# Neural-network predictions for materials that may not exist (not calculations)

With ML-r2SCAN+rVV10, we obtain for rhombohedral NaYSe2(10-17) (R-3m) a surface energy of 0.6 J/m2.